Estimates, from a fitted model

Mn2AgS2 (RT): ML-estimated band gap energy = 2.4 eV